Estimates for ideal, clean interfaces

Task: estimate the ML-predicted r²SCAN+rVV10 result for Fm-3m Ag(110) on P4/nmm AcOCl(001) (remark: this method failed a lab check: work of separation).
Answer: W_sep 0.5 J/m^2

Task: estimate the ML-predicted r²SCAN+rVV10 result for the orthorhombic BaTiO3(100)/cubic LiBr(100) interface.
Answer: W_sep 0.88 J/m^2

Q: What does ML-predicted r²SCAN+rVV10 give for the tetragonal MgF2(100)/trigonal BaSb2O6(11-20) interface?
A: The W_sep is 0.85 J/m^2.

Q: What does ML-predicted r²SCAN+rVV10 give for Cu(111)/α-silicon nitride-structured Si3N4(0001) (remark: this method failed its lab check)?
A: The W_sep is 1.75 J/m^2.

Q: What does ML-predicted r²SCAN+rVV10 give for the NaTl-type LiGa(111)/zinc-blende ZnTe(111)A interface (remark: this method failed a lab check: work of separation)?
A: The W_sep is 0.99 J/m^2.

Task: estimate the ML-predicted r²SCAN+rVV10 result for P-3m1 Sc2C(01-11) on P63/mmc Hf(0001).
Answer: W_sep 3.04 J/m^2

Task: estimate the ML-predicted r²SCAN+rVV10 result for the α-Pt2Si(112)/cubic CoGa(110) interface.
Answer: W_sep 3.42 J/m^2

Q: What does ML-predicted r²SCAN+rVV10 give for the cubic CuI(111)B/orthorhombic Ag5SbS4(110) interface?
A: The W_sep is 0.45 J/m^2.